# Surrogate-model predictions (not simulated directly)

Compound & Space group & Theory & Shear modulus [GPa] \\
\hline
Ca2 Cu1 H6 & I4/mmm & ML-r2SCAN meta-GGA & 43 \\
Na1 Nb1 O6 Rb1 Yb1 & Pc & ML-r2SCAN meta-GGA & 47 \\